Surrogate-model predictions

Within ML-predicted r2SCAN, the Ta_Al-V_Al pair with charge -1 in zinc-blende AlAs is found to have an activation energy for migration of 2.02 eV.
Within estimated HSE06, Sn on C's site next to interstitial O in 4H-SiC is found to have a reaction energy gain for Sn_C(0) + O_i(-2) → Sn_C–O_i(-2) of 0.45 eV.